- amorphous SbTeSe (atomic ratio Sb:Te:Se = 16:45:39): ML-DFT-HSE06 (remark: a learned potential made the glass) predicted gap without tail states 1.27 eV
- CaLa$_{2}$BaO$_{5}$ [I4/mcm, no. 140], (112) surface plane, from the bulk band edges: ML-DFT-HSE06 ionization potential 4.86 eV
- amorphous In$_{30.2}$W$_{4.2}$Mg$_{3.8}$O$_{61.8}$: ML-r²SCAN+rVV10 (remark: a learned potential made the glass) formation energy -1.95 eV/atom
- nickel germanide on a c-BN(001) substrate: ML-r²SCAN with HSE06 band edges (remark: this method failed a lab check) electron barrier 3.30 eV
- SnCuLaSe$_{2}$S [R$\bar{3}$, no. 148]: ML-r²SCAN+rVV10 hole mass 1.46 m_e
- Sm$_{2}$As$_{4}$O$_{9}$ [P$\bar{1}$, no. 2]: ML-DFT-r2SCAN static dielectric constant 9.9
- ScGaMg$_{2}$Li$_{4}$ [P$\bar{4}$m2, no. 115]: ML-DFT-r2SCAN plasma energy in r2SCAN 4.26 eV
- Zr$_{3}$BaSO$_{3}$F$_{4}$ [P1, no. 1], (011) surface plane: ML-r²SCAN+rVV10 ionization potential 3.74 eV
- non-crystalline Sb-S-Si (23 at.% S and 20 at.% Si, balance Sb): ML-r²SCAN+D3 (remark: a learned potential made the glass) predicted gap without tail states 1.25 eV
- Al$_{4}$CoU [P$\bar{6}$2m, no. 189], (10$\bar{1}$0) surface plane: ML-DFT-r2SCAN adsorption energy of C by r2SCAN 1.75 eV
- Zn$_{4}$Ru$_{4}$Y [I4/m, no. 87]: ML-DFT-r2SCAN shear modulus 44.4 GPa
- TaZnF$_{6}$ [R$\bar{3}$, no. 148]: ML-DFT-r2SCAN shear modulus 15.9 GPa
- Cu$_{2}$YSi [P2$_{1}$/m, no. 11], (011) surface plane: ML-DFT-r2SCAN work function 3.15 eV
- BiZr$_{2}$Ba$_{2}$ [P4/mbm, no. 127]: ML-r²SCAN+rVV10 shear modulus 19.2 GPa
- Mn2GaNi2F11 [P1]: ML-r²SCAN+U shear modulus 32.8 GPa
- NpRbNa$_{2}$S$_{4}$ [P2/m, no. 10]: ML-DFT-r2SCAN hole mass 3.7 m_e
- Ca2Ta6Fe5O23 [P21], at 300 K: ML-r²SCAN+U isotopically pure lattice thermal conductivity 2.83 W/(m K)
- Rh$_{3}$TiLa$_{2}$As$_{4}$ [P$\bar{4}$m2, no. 115]: ML-DFT-r2SCAN plasma frequency 2.65 eV
- amorphous Al$_{19.4}$Ti$_{10.6}$Si$_{6.6}$O$_{63.4}$: ML-DFT-HSE06 (remark: a learned potential made the glass) predicted gap with tail states 4.39 eV
- crystalline BaYN2 on amorphous ZrO2 with 4.5 O/nm² between them: ML-DFT-r2SCAN (remark: a learned potential made the glass) unrelaxed work of separation 3.47 J/m²
- film of CuAu(101) on lanthanum scandate (001): ML-r²SCAN+rVV10 with HSE06 band edges electron barrier 2.85 eV
- OsCoLu$_{2}$Si$_{2}$ [P$\bar{4}$m2, no. 115], (114) surface plane: ML-RPBE adsorption energy of H by RPBE -0.89 eV
- Be$_{2}$SbN$_{3}$ [Cmc2$_{1}$, no. 36], (010) surface plane, from the bulk band edges: ML-DFT-r2SCAN ionization potential 5.88 eV
- film of tungsten carbide (10$\bar{1}$0) on indium fluoride (01$\bar{1}$2): ML-r²SCAN+rVV10 with HSE06 band edges (remark: this method failed a lab check) electron barrier 1.46 eV